formula; symmetry; system; method; remark; result
CuFeGaRhO5; Cmc21; -; ML-r²SCAN+U; -; valence-band hole effective mass 5.5 m0
Rb3LaBi2Te6; C2/m; -; ML-HSE; -; predicted E_gap 2.31 eV
InWO4; C2/m; O migration by the vacancy mechanism, charge: -2, path: the easiest; ML-r²SCAN+U on a learned potential's paths; -; migration barrier 0.94 eV
film of P42/mnm Ti2N(110) on P-31m Ta2N(10-10), coincidence cell 4; -; -; ML-r²SCAN+rVV10; this method failed a lab check; W_sep 4.86 J/m^2
C2/m Ga2O3(100)/P4/nmm BiOI(001); -; -; ML-r²SCAN+rVV10 with HSE06 band edges; -; valence-band edge of Ga2O3 above that of BiOI -0.95 eV
Pd13S2; P-1; (001) surface; ML-RPBE; -; DFT (RPBE) adsorption energy for H* -0.35 eV
Si0.09375Ge0.90625/Al0.1875Ga0.8125As0.5P0.375Sb0.125 on Si0.25Ge0.75(001); -; -; ML-HSE06 + SOC; this method failed a lab check; conduction-band edge of Al0.1875Ga0.8125As0.5P0.375Sb0.125 above that of Si0.09375Ge0.90625 0.16 eV
Pa-3 RuS2(100) contacted by I4/mmm Pt2Si(100); -; -; ML-r²SCAN+rVV10 with HSE06 band edges; this method failed a lab check; Schottky barrier height for electrons 0.26 eV
barium in aluminum at 800 K; -; -; ML-r²SCAN; -; grain-boundary segregation free energy ΔG_seg -2.21 eV
film of P63/mcm Ti5Si3(0001) on F-43m AlAs(110); -; -; ML-r²SCAN+rVV10; this method failed a lab check; W_sep 2.17 J/m^2
GaN/a-Ge0.9Hf0.1O1.22N0.52 interface; -; -; ML-r²SCAN with hybrid band edges; "a learned potential made the glass; this method failed a lab check"; conduction-band edge of Ge0.9Hf0.1O1.22N0.52 above that of GaN 0.78 eV
film of P42/mnm CoGa3(100) on Fm-3m Cu(111), coincidence cell 4; -; -; ML-r²SCAN+rVV10; this method failed a lab check; W_sep 2.64 J/m^2
film of Cmcm V2B3(111) on Pm-3m RuAl(110); -; -; ML-r²SCAN+rVV10; this method failed a lab check; W_sep 4.60 J/m^2
Ta2Ni3S8; Pbam; O on S's site; ML-HSE; further charges may be stable; acceptor ionization energy (0/-1) 1.30 eV
LaPd4Fe8; I4/mmm; -; ML-r²SCAN; -; G 41.8 GPa
Hg0.375Zn0.375Cd0.25S0.125Se0.5625Te0.3125/In0.4375Al0.5625As0.4375Sb0.5625 interface, pseudomorphic on GaSb(001); -; -; ML-HSE06 + SOC; this method failed a lab check; valence-band edge of Hg0.375Zn0.375Cd0.25S0.125Se0.5625Te0.3125 above that of In0.4375Al0.5625As0.4375Sb0.5625 -0.41 eV
strontium zinc oxide; Pna21; -; ML-r²SCAN+U; -; G 19.4 GPa
titanium; P63/mmc; Ag as a dilute alloying solute; ML-r²SCAN; -; solution enthalpy referenced to the pure solute element 0.43 eV
Zr5W3Re4Si6; Amm2; (001) surface; ML-r²SCAN; -; energy of hydrogen adsorption with the regularized-restored SCAN (r²SCAN) functional -1.13 eV
Li2SrI4; Cmmm; substitutional copper impurity at the strontium site (Cu_Sr); ML-HSE; further charges may be stable; acceptor ionization energy (0/-1) 1.38 eV
In0.1875Ga0.8125As0.0625Sb0.9375/In0.1875Al0.4375Ga0.375Sb interface, pseudomorphic on In0.625Al0.375As(110); -; -; ML-HSE06 + SOC; this method failed a lab check; valence-band edge of In0.1875Ga0.8125As0.0625Sb0.9375 above that of In0.1875Al0.4375Ga0.375Sb 0.14 eV
Rb4Li2ZnAu3BrCl4; Im-3m; -; ML-r²SCAN; -; average electron effective mass 0.44 m0
Sr2Lu2O5; P21/m; -; ML-r²SCAN; -; average electron effective mass 0.54 m0
MnCr2Ga; P63/mmc; -; ML-r²SCAN, quasi-harmonic to first order; -; mean linear thermal expansion coefficient at 300 K from r2SCAN 15.5 ppm/K
single-layer WS2 on a graphite electrode; -; -; ML-r²SCAN+rVV10; -; rigid work of separation 0.34 J/m^2
Al35P36H3; P3m1; -; ML-r²SCAN; -; formation enthalpy -0.66 eV/atom
film of P-4m2 Si3Ge(210) [diamond structure (310)] on P-4m2 InGaP2(112) [zincblende (110)]; -; -; ML-r²SCAN+rVV10; this method failed a lab check; W_sep 2.18 J/m^2
indium; I4/mmm; Ni as a dilute alloying solute; ML-r²SCAN; -; solution enthalpy referenced to the pure solute element 0.95 eV
Mg3PdRh2Au6; P4/mmm; -; ML-r²SCAN; -; G 46.8 GPa
Y2AgIn2; Pmc21; (160) surface; ML-r²SCAN; -; specific surface energy 1.09 J/m^2
LaAl0.25Y0.75O3/BiScO3 interface, pseudomorphic on SrTiO3(001); -; -; an ML model of a dielectric-dependent hybrid + SOC; this method failed a lab check; conduction-band edge of BiScO3 above that of LaAl0.25Y0.75O3 -2.33 eV
film of Cmc21 Ag2GeS3(110) on P21/c ZrO2(110); -; -; ML-r²SCAN+rVV10; this method failed a lab check; W_sep 1.01 J/m^2